ML estimates for possibly hypothetical materials (not first-principles results):

* LaTiCrSi2C (space group P4/mmm), (110) surface: ML-RPBE adsorption energy of COOH by RPBE -1.49 eV
* Ta7Ca6N14 (0001) surface (space group R-3): ML-r2SCAN adsorption energy of CO by r2SCAN -1.40 eV
* Ir3RuO8 (001) surface (space group Immm): ML-RPBE adsorption energy of O by RPBE 1.23 eV
* AlRu3La2 (10-12) surface (space group P63/mmc): ML-r2SCAN adsorption energy of H by r2SCAN -0.88 eV
* Ni8AsSi7 (0001) surface (space group R3m): ML-r2SCAN adsorption energy of O by r2SCAN -0.17 eV
* BeCo2Fe (116) surface (space group I-4m2): ML-RPBE adsorption energy of N by RPBE -0.66 eV
* SnRhLi (001) surface (space group P4/nmm): ML-RPBE adsorption energy of O by RPBE 0.13 eV
* ZrHf5N6 (10-10) surface (space group P-3m1): ML-BEEF-vdW, on RPBE's structures adsorption energy of S by BEEF-vdW -2.42 eV
* Fe2Zr3Si3 (100) surface (space group Cmcm): ML-RPBE adsorption energy of H by RPBE -0.90 eV
* SrSi4O9 (10-14) surface (space group P-6c2): an ML model of the study of adsorption in HSE06+D4 (starting from r2SCAN's structures) adsorption energy of H by HSE06+D4 -0.19 eV
* CuBiCsTe3 (10-10) surface (space group P6322): an ML model of the study of adsorption in HSE06 (starting from r2SCAN+rVV10's structures) adsorption energy of CO by HSE06 -0.28 eV
* Cd2Ca5SrO8 (110) surface (space group Cmmm): an ML model of the study of adsorption in HSE06+D4 (starting from r2SCAN's structures) adsorption energy of H by HSE06+D4 0.19 eV
* LaMgAl (space group P-62m), (11-21) surface: an ML model of the study of adsorption in HSE06+D4 (starting from r2SCAN+rVV10's structures) adsorption energy of H by HSE06+D4 -0.99 eV
* Au3GaO6 (space group Cmc21), (130) surface: an ML model of the study of adsorption in HSE06 (starting from r2SCAN's structures) adsorption energy of OH by HSE06 1.18 eV
* Mg2AlCrCu2Te6 (space group Cmmm), (041) surface: an ML model of the study of adsorption in HSE06+D4 (starting from r2SCAN+rVV10's structures) adsorption energy of S by HSE06+D4 -0.53 eV
* InGeSb (211) surface (space group I4/mmm): ML-RPBE adsorption energy of H by RPBE 0.22 eV
* Sr4ZrO6 (space group I4/mmm), (001) surface: an ML model of the study of adsorption in HSE06 (starting from r2SCAN's structures) adsorption energy of F by HSE06 0.74 eV
* Al2CoTi6 (100) surface (space group C2/m): ML-r2SCAN adsorption energy of H2O by r2SCAN -1.07 eV
* Al4Zn9Ba (110) surface (space group I4/mcm): ML-RPBE adsorption energy of O by RPBE -1.12 eV
* AlSr4C2 (130) surface (space group Cmcm): ML-RPBE adsorption energy of OH by RPBE -2.12 eV
* Al4GeAs2Se (space group I-4), (110) surface: ML-RPBE adsorption energy of O by RPBE -0.57 eV
* Co13Sb3 (110) surface (space group Fd-3m): ML-r2SCAN adsorption energy of CO by r2SCAN -1.91 eV
* Sr2ZrO4 (space group P42/ncm), (001) surface: an ML model of the study of adsorption in HSE06 (starting from r2SCAN's structures) adsorption energy of F by HSE06 0.87 eV
* gamma-Zn11Ni2 (211) surface: ML-r2SCAN adsorption energy of OH by r2SCAN -0.63 eV